A fitted model's guesses.

## amorphous Sb55W41P4 oxide
ML-r2SCAN with HSE06's shift results
remark: a learned potential made the glass; this method failed a lab check
predicted Tauc-plot optical bandgap: 3.80 eV

## Hf₂Zr₄Ru₅Pt₂ in I-42m, #121
ML-r2SCAN meta-GGA results
ω_p: 3.37 eV

## Zn(0001) on Sn-ended CaSnO3(010) (orthorhombic perovskite structure)
ML-r2SCAN+rVV10 with HSE06 band edges results
n-type Schottky barrier height: 1.14 eV

## CuZn₂GaTe₄(010) slab in Pc, #7
ML-r2SCAN+rVV10 results
E_surf: 0.42 J/m2

## NaB₄CN₃ in Cmcm, #63, neutral N vacancy, nitrogen chemical potential at its upper limit
ML-r2SCAN meta-GGA results
formation energy: 7.04 eV

## TaAlBiTiOx glass (Ta:Al:Bi:Ti = 67:21:9:3)
ML-r2SCAN+rVV10 results
remark: a learned potential made the glass
Young's modulus E: 91 GPa

## body-centered cubic V(110) on C54 RuAl₂(001)
ML-r2SCAN+rVV10 results
remark: this method failed a lab check
interface separation energy: 4.73 J/m2

## Mn₉Ga₈GeSb₂Pd₄ in P4/mmm, #123
ML-PBEsol+SOC results
room-temperature resistivity: 47 μΩ-cm

## amorphous As32Sb15Si9S44
an ML model of a learned potential results
mass density ρ_m: 3.43 g/cm3

## ScSe on H-terminated diamond(111)
ML-r2SCAN with HSE06 band edges results
remark: this method failed a lab check
n-type Schottky barrier height: 4.73 eV

## Sr4P6N12S in I-43m, N and S on each other's sites, charge: 0
ML-r2SCAN meta-GGA results
E_f (close antisite pair): 4.67 eV

## stack with a mixed oxide of calcium (50%) and scandium (50%) between amorphous SiO₂ and amorphous HfO₂
ML-r2SCAN meta-GGA results
remark: a learned potential made the glass; this method failed a lab check; the HfO2 is largely crystalline
ΔV_th: -0.524 V

## cubic PbF₂(110) on monoclinic TiO(20-1)
ML-r2SCAN+rVV10 results
remark: this method failed a lab check
interface separation energy: 2.09 J/m2

## junction between Al₀.₃₇₅Ga₀.₆₂₅As and Si₀.₉₀₆₂₅Sn₀.₀₉₃₇₅ grown on GaP(001)
ML-HSE06+SOC results
remark: this method failed a lab check
conduction band offset ΔE_c (positive if lower in the first layer): -0.52 eV

## cubic Rb₂S(110)/cubic Ge(100) heterojunction
ML-r2SCAN+rVV10 with HSE06 band edges results
valence band offset ΔE_v (positive if lower in the substrate): -2.37 eV

## amorphous Ta56C22P13Y9 oxynitride with 30% N
ML-r2SCAN meta-GGA results
remark: a learned potential made the glass
low-frequency dielectric constant: 16.7

## LiGaV₂O₄F₄ in P2/c, #13
ML-r2SCAN meta-GGA results
electron effective mass: 8.0 mₑ

## TlCd₂O₂(GaO₃) in P2₁/m, #11
ML-r2SCAN meta-GGA results
shear modulus μ: 38.7 GPa

## fcc Cu(110) on orthorhombic ZrGeTe₄(010)
ML-r2SCAN+rVV10 results
remark: this method failed a lab check
interface separation energy: 1.17 J/m2

## CsLiNiP2S7 in Fddd
ML-r2SCAN+rVV10 results
electron effective mass: 4.2 mₑ

## a-Hf₀.₇Nb₀.₃O₁.₈₄N₀.₂/SiGe interface
ML-r2SCAN with hybrid band edges results
remark: a learned potential made the glass; this method failed a lab check
ΔE_c (insulator relative to the semiconductor): 0.95 eV

## AgPaO3 in R-3c
ML-r2SCANh results
static relative permittivity: 29.6

## I4/mcm CsN3(100) on R-3 MgTiO3(01-12), fit 2
ML-r2SCAN+rVV10 with HSE06 band edges results
valence band offset ΔE_v (positive if lower in the substrate): 0.41 eV

## Ni–Mo–N glass (56 at.% Ni, 21 at.% Mo and 23 at.% N)
ML-r2SCAN meta-GGA results
remark: a learned potential made the glass
material density: 8.46 g/cm3